LiEuVO4 in P-421m, no. 113 / ML-r2SCAN+U / energy of the lowest non-ferromagnetic order relative to the ferromagnetic state 0 meV per magnetic atom
SrCaPt2F12 in R3, no. 146, at T = 300 K / ML-r2SCAN / Λ_median of heat-carrying phonons 7 nm
MgSc2Sn6 in Cmmm, no. 65 / ML-r2SCAN / E_coh 3.5 eV per atom
Ga2GeSn2Te3 in R3m, no. 160 / ML-optB86b-vdW / density of states at the Fermi level 0.07 per eV per atom